{"compound": "rhombohedral Ag2PdO3", "space_group": "No. 155", "system": "(01-12) facet, from the bulk band edges", "method": "ML-DFT (r2SCAN)", "ionization potential [eV]": 5.7}
{"compound": "rhombohedral lanthanum(III) sulfate", "space_group": "No. 148", "system": "(10-14) facet, from the bulk band edges", "method": "ML-r²SCAN+U", "ionization potential [eV]": 7.8}
{"compound": "trigonal Na6OTe2", "space_group": "No. 164", "system": "(10-12) facet, from the bulk band edges", "method": "ML-hybrid DFT (HSE06)", "ionization potential [eV]": 3.9}
{"compound": "orthorhombic K4Mg3H10", "space_group": "No. 64", "system": "(001) facet, from the bulk band edges", "method": "ML-hybrid DFT (HSE06)", "ionization potential [eV]": 5.5}
{"compound": "trigonal yttrium orthotantalate", "space_group": "No. 164", "system": "(0001) facet, from the bulk band edges", "method": "ML-DFT (r2SCAN)", "ionization potential [eV]": 7.9}
{"compound": "BaY2CoO5", "space_group": "Immm", "system": "(010) surface, from the bulk band edges", "method": "ML-hybrid DFT (HSE06)", "ionization potential [eV]": 5.6}
{"compound": "monoclinic Sr3Mn2PuO9", "space_group": "No. 12", "system": "(110) facet, from the bulk band edges", "method": "ML-hybrid DFT (HSE06)", "ionization potential [eV]": 5.3}
{"compound": "tetragonal Ba3Si2O5Br4", "space_group": "No. 90", "system": "(100) facet, from the bulk band edges", "method": "ML-DFT (r2SCAN)", "ionization potential [eV]": 6.2}